Machine-learning estimates, not calculations

## Fm-3m TaC(100)/I4/mmm WSi2(001)
ML-predicted r2SCAN+rVV10 results
W_sep: 3.84 J/m^2

## Fm-3m Au(100)/Fd-3m CoAl2O4(100)
ML-predicted r2SCAN+rVV10 results
remark: this method failed a lab check: work of separation
W_sep: 1.11 J/m^2

## Pnma BaCu2Se2(001)/R-3c TeO3(0001)
ML-predicted r2SCAN+rVV10 results
W_sep: 2.49 J/m^2

## Fm-3m TaC(100) on Fd-3m C(111)
ML-predicted r2SCAN+rVV10 results
remark: this method failed a lab check: work of separation
W_sep: 3.95 J/m^2

## P6222 NbSi2(10-11)/Pm-3m TmMg(100)
ML-predicted r2SCAN+rVV10 results
W_sep: 3.34 J/m^2

## C2/m Sc2Si2O7(110)/Fm-3m KF(100)
ML-predicted r2SCAN+rVV10 results
W_sep: 0.66 J/m^2

## Ccce AuSn4(010)/Pm-3m LaPd3(100)
ML-predicted r2SCAN+rVV10 results
W_sep: 2.78 J/m^2

## Pm-3m Ti3AlN(100)/Pn-3m Ag2O(100)
ML-predicted r2SCAN+rVV10 results
remark: this method failed a lab check: work of separation
W_sep: 4.44 J/m^2

## C2/m Pt3Si(110)/P4/mmm MnIr(101)
ML-predicted r2SCAN+rVV10 results
W_sep: 4.18 J/m^2

## Fm-3m Co(111)/P4/mmm BaNb7O9(001)
ML-predicted r2SCAN+rVV10 results
W_sep: 1.68 J/m^2

## Zr(0001)–TiO2-terminated cubic perovskite-type BaTiO3(001) interface
ML-predicted r2SCAN+rVV10 results
remark: this method failed a lab check: a work of adhesion's change between two substrates
W_sep: 3.29 J/m^2

## Fm-3m Au(100)/Cmcm InPO4(011)
ML-predicted r2SCAN+rVV10 results
remark: this method failed a lab check: work of separation
W_sep: 0.84 J/m^2

## P63/mmc C(0001)/R-3m PdCoO2(01-12)
ML-predicted r2SCAN+rVV10 results
W_sep: 0.41 J/m^2

## Rh(001)–rock salt-type NbN(001) interface
ML-predicted r2SCAN+rVV10 results
remark: this method has passed no lab check, and failed one on pairs that react
W_sep: 3.67 J/m^2

## P63mc GaN(11-20) on Fddd Ag2SO4(001)
ML-predicted r2SCAN+rVV10 results
W_sep: 1.05 J/m^2

## La(111)–C(001) (diamond type) interface
ML-predicted r2SCAN+rVV10 results
remark: this method failed its lab check
W_sep: 3.16 J/m^2

## Pbcn FeAl3Si2(001)/F-43m CdSe(110)
ML-predicted r2SCAN+rVV10 results
remark: this method failed a lab check: work of separation
W_sep: 1.26 J/m^2

## P42/mcm AgTaF6(001) on R-3m YOF(0001)
ML-predicted r2SCAN+rVV10 results
W_sep: 0.41 J/m^2

## Pbcn BiVO4(010) on Pmc21 AlInN2(110) [wurtzite (10-10)]
ML-predicted r2SCAN+rVV10 results
W_sep: 1.34 J/m^2

## Pa-3 RuTe2(110) on Fm-3m CdF2(110)
ML-predicted r2SCAN+rVV10 results
W_sep: 0.72 J/m^2

## Pnma LaAsTe(001) on P21/c NdS2(010)
ML-predicted r2SCAN+rVV10 results
W_sep: 1.12 J/m^2

## P6/mmm NbAu2(10-10)/Pnma Pd3B(110)
ML-predicted r2SCAN+rVV10 results
W_sep: 4.24 J/m^2

## Hf(0001)–fluorite-type BaF2(110) interface
ML-predicted r2SCAN+rVV10 results
remark: this method failed a lab check: a work of adhesion's change between two substrates
W_sep: 0.82 J/m^2

## Fm-3m Rb2SnCl6(110) on Pca21 ZrO2(110)
ML-predicted r2SCAN+rVV10 results
W_sep: 0.43 J/m^2

## Fm-3m SrO(100)/R-3m RbHoS2(10-14)
ML-predicted r2SCAN+rVV10 results
W_sep: 0.57 J/m^2

## Im-3m K(111) on Pm-3n Nb3Te(111)
ML-predicted r2SCAN+rVV10 results
W_sep: 0.82 J/m^2

## Cmcm YGe3(001)/P6/mmm LaGa2(10-11)
ML-predicted r2SCAN+rVV10 results
W_sep: 1.7 J/m^2

## I4/m Ga2Te5(101)/C2/c BiO2(001)
ML-predicted r2SCAN+rVV10 results
W_sep: 1.32 J/m^2

## Fd-3m MgCu2(100) on Im-3m Na(111)
ML-predicted r2SCAN+rVV10 results
W_sep: 1.29 J/m^2

## Pm-3m LuMg(100) on Cmcm ZrSi2(021)
ML-predicted r2SCAN+rVV10 results
W_sep: 2.94 J/m^2

## I-4 Ni3P(100)/F-43m SiC(110)
ML-predicted r2SCAN+rVV10 results
remark: this method failed a lab check: work of separation
W_sep: 3.15 J/m^2

## Im-3m W(100)/R-3 Y6WO12(01-12)
ML-predicted r2SCAN+rVV10 results
remark: this method failed a lab check: work of separation
W_sep: 2.34 J/m^2